Surrogate-model predictions

## 2H-WSe2, N atom occupying a Se site paired with Si replacing a Se atom
ML-estimated HSE06 results
remark: shallow levels aren't counted
location of ε(0/-1) above the valence band edge: 0.49 eV

## HfO2 (Pca21), Sr on Hf's site next to interstitial F
ML-HSE06 results
remark: shallow levels aren't counted
transition level above valence band (-1/-3): 1.9 eV